Compound & Space group & Case & Method & Remark & Result \\
\hline
Ge$_6$Se$_3$SO$_2$ & P2$_1$/m & - & ML-r²SCAN+rVV10 & - & m$_h$* 0.67 mₑ \\
a-La$_{0.64}$Si$_{0.29}$Ta$_{0.07}$O$_x$N$_y$ (N/(N+O) = 0.12) & - & - & ML-r²SCAN & a learned potential made the glass & estimated band gap including tail states 3.54 eV \\
LiBe$_2$BO$_4$ & Pmn2$_1$ & Be$_{B}$, in the growth that favours it most & ML-r²SCAN with HSE06 band edges & further charges may be stable & ΔH$_f$ (E$_F$ = E$_{VBM}$ + E$_g$/2) -1.11 eV \\
amorphous Zr53Ba27Ti20 oxide & - & - & ML-r²SCAN & a learned potential made the glass & zero-frequency dielectric constant 19.2 \\
a-Se$_{77}$Si$_{23}$ & - & - & an ML model of a learned potential & - & specific mass 3.35 g/cm^3 \\
Sc$_{12}$Cu$_3$Pd$_8$Rh(010) surface & Cm & - & an ML model of the study of adsorption in HSE06+D4 (starting from r²SCAN+rVV10's structures) & - & energy of adsorption of sulfur from D4-corrected HSE06 -3.20 eV \\
C-terminated antiperovskite-type Ti$_3$AlC(111) with a platinum(111) overlayer & - & - & ML-r²SCAN+rVV10 & this method failed a lab check & ideal work of separation 5.19 J m-2 \\
SrGa$_2$Te$_4$ & Cccm & - & ML-r²SCAN+rVV10 & - & shear modulus 17.5 GPa \\
Sc$_3$HfCu$_4$(10$\bar{1}$1) surface & R$\bar{3}$m & - & ML-r²SCAN & - & ΔE$_{ads}$(CO) at the r²SCAN level -2.81 eV \\
B$_{13}$C$_4$Co$_{83}$ amorphous alloy & - & - & ML-r²SCAN & a learned potential made the glass & gravimetric density 8.47 g/cm^3 \\
WAlB & Cmcm & (100) surface & ML-GGA-PBEsol & - & work function Φ 4.34 eV \\
BeSiAs$_2$ & I$\bar{4}$2d & - & ML-r²SCAN & - & static k value 10.5 \\
GaAlAs$_2$O$_8$(011) surface & P$\bar{1}$ & - & ML-r²SCAN & - & IP 8.41 eV \\
tungsten diboride–boron arsenide (110) interface & - & - & ML-r²SCAN & - & interfacial energy 2.15 J m-2 \\
β-Al1.5In0.5O3/β-Al0.5Ga1.5O3 on β-In0.25Ga1.75O3(010) & - & - & an ML model of a dielectric-dependent hybrid+SOC & this method failed a lab check & conduction-band offset (β-Al$_{0.5}$Ga$_{1.5}$O$_3$ minus β-Al$_{1.5}$In$_{0.5}$O$_3$) -0.39 eV \\
Y3Ga4Ge2 & P-62m & - & ML-r²SCAN & - & plasma energy ħω_p 3.46 eV \\
a-As$_4$Ge$_{33}$In$_{16}$Se$_{47}$ & - & - & ML-r²SCAN+rVV10 & a learned potential made the glass & Young's modulus 34.5 GPa \\
sodium fluoride (100)/KHgF$_3$(100) heterointerface & - & - & ML-r²SCAN+rVV10 with HSE06 band edges & - & valence-band offset (NaF minus KHgF$_3$) -2.25 eV \\
amorphous In37Zn32Ga31 oxide & - & - & ML-r²SCAN+rVV10 & a learned potential made the glass & Young's modulus 103 GPa \\
MgScZnMo$_2$Rh$_{10}$ & R3m & - & ML-r²SCAN & - & plasma energy ħω_p 4.03 eV \\
Sr$_2$CoH$_6$ & Fm$\bar{3}$m & - & ML-r²SCAN & - & shear modulus 32.1 GPa \\
Np$_2$PtC$_2$(110) surface & I4/mmm & - & ML-r²SCAN & - & work function Φ 3.02 eV \\
cobalt & P6$_3$/mmc & isolated Ta solute atom & ML-r²SCAN & - & E$_{sol}$ relative to the pure solute element -0.21 eV \\
Ga$_{0.875}$Al$_{0.125}$Sb/aluminum antimonide interface, pseudomorphic on In$_{0.1875}$Al$_{0.8125}$Sb(001) & - & - & ML-HSE06+SOC & this method failed a lab check & conduction-band offset (AlSb minus Al$_{0.125}$Ga$_{0.875}$Sb) 0.53 eV \\